Surrogate-model predictions:

With ML-HSE06 on a learned potential's paths, we obtain for barium vacancy hopping in barium tin sulfide Ba$_4$SnS$_5$ (I4) (ion charge: 2, path: the easiest) a migration barrier E$_m$ of 1.19 eV.
With ML-r2SCAN+rVV10, we obtain for Ga$_2$Al$_2$GeP$_2$Te(021) surface (P2$_1$2$_1$2) an E$_{surf}$ of 0.91 J/m².
With ML-r2SCAN+rVV10, we obtain for amorphous silicon zinc titanium oxynitride (Si0.52Zn0.41Ti0.07O0.636N0.636) (remark: a learned potential made the glass) a formation energy of -1.66 eV atom⁻¹.
With ML-r2SCAN, we obtain for Ba$_{18}$Te$_3$As$_4$Se$_9$ (C2/m) a ΔE$_f$ of -2.04 eV atom⁻¹.
With ML-HSE06, we obtain for nickel incorporated on the calcium sublattice (Ni$_\text{Ca}$) in Ca$_5$Se$_4$S (Immm) (remark: further charges may be stable) a charge-state transition level (0/-1) referenced to the VBM of 1.81 eV.
With ML-r2SCAN+rVV10, we obtain for CdBiP (P3m1) a rigidity modulus of 17.6 GPa.
Calculations on the rubidium calcium chloride Rb$_2$CaCl$_4$ (I4/mmm) with ML-r2SCAN+rVV10 yield a compression modulus of 22.3 GPa.
With ML-r2SCAN, we obtain for a-Te$_{21.4}$La$_{14.3}$O$_{64.3}$ (remark: a learned potential made the glass) a zero-frequency dielectric constant of 17.7.
Calculations on a Cu(001) coating on SrF$_2$(110) with ML-r2SCAN+rVV10 (remark: this method failed a lab check) yield a work of separation (WoS) of 0.49 J/m².
With ML-HSE06 with spin–orbit coupling, we obtain for Ge/Si$_{0.46875}$Ge$_{0.4375}$Sn$_{0.09375}$ on Ge$_{0.875}$Sn$_{0.125}$(001) (remark: this method failed a lab check) a conduction band offset E$_c$(Si$_{0.46875}$Ge$_{0.4375}$Sn$_{0.09375}$) − E$_c$(Ge) of -0.12 eV.
Calculations on the magnesium cadmium telluride MgCd$_4$Te$_5$ (P3m1) with ML-HSE06 yield an estimated E$_{gap}$ of 1.76 eV.
With ML-r2SCAN, we obtain for Zr$_3$Ge$_3$Sb$_4$P$_8$Ru$_2$ (I-43d) (remark: without LO-TO splitting) an ω$_{max}$(Γ) of 378 1/cm.
Calculations on intermetallic BaMg$_6$Zn$_2$(31-1) surface (C2/m) with ML-r2SCAN yield an electron work function of 3.32 eV.
Calculations on a neutral francium vacancy (V$_\text{Fr}$) in francium selenide Fr$_2$Se$_3$ (Cmc2$_1$) (Fr-rich) with ML-r2SCAN yield a defect formation enthalpy ΔH$_f$ of 3.27 eV.
With ML-r2SCAN, we obtain for Ca(OH)Cl (P63mc) a ΔE$_f$ of -2.36 eV atom⁻¹.
With ML-r2SCAN, we obtain for the rubidium thallium bromide Rb$_4$TlBr$_5$ (I4) an average electron effective mass of 0.73 m_e.